Estimates, from a fitted model

Columns: ML-estimated elastic constant C44 [GPa]; ML-estimated atomic volume Ω [Å³]; ML-estimated melting point [K]; ML-estimated total thermal conductivity [W/(m K)]; ML-estimated linear thermal expansion coefficient [10⁻⁶/K]
Ta0.85V0.15C0.94 215 10.88 3488 24 7.3
Ca(BrO₃)₂ 18.6 15.42 726 2.0 34
GdRh₂Mg₂₀ [Fd3̄m, cubic] 27.1 22.3 949 21 19
V0.9Cr0.1 34.9 13.61 1955 25 9
Lu₂Ti 30.8 25.2 1607 12 10
Ba₀.₃Sr₀.₇TiO₃ 92 12.19 2043 4.3 10
GdNb8Pd 36.7 18.74 1906 16 8
KSi₃ 25.4 24.0 1022 5.7 17
Be₂Si₀.₉Ge₀.₁O₄ [R3̄, rhombohedral] 92 8.89 1952 15 5.2
Nb₃.₉₆Ge₀.₀₄ 22.3 18.10 2675 41 7.5
Na₂PtI₆ 7.0 35.9 666 0.77 36
Fe₂O 31.8 11.04 1463 11 13
Mn₂.₉Ni₀.₁Al [P4̄3m, cubic] 93 13.34 1451 7.6 16
In6Ga2MoO8 44.8 15.07 1579 4.8 9
Fe₀.₁₉Mn₀.₈₁ [Fm3̄m, cubic] 133 12.34 1428 11 17
KLi₆HSO₇ 27.6 10.71 1004 1.4 25
K₂Te₀.₀₄Se₀.₉₆Br₆ 9.3 31.6 834 0.56 39
Fe₀.₃Mn₀.₇ 120 12.12 1469 11 16
TiSiO4 87 10.76 1677 6.1 4.9
ScAlCu₂ 66 14.83 1420 38 16
BiCo₃ 41.1 14.10 1207 13 14
Mo₃P₇ 141 14.66 1812 17 7.0
Ag₀.₇₇Au₀.₂₃ 48.7 16.94 1204 290 17
Ce₀.₁Dy₀.₉ 23.5 31.6 1491 7.2 10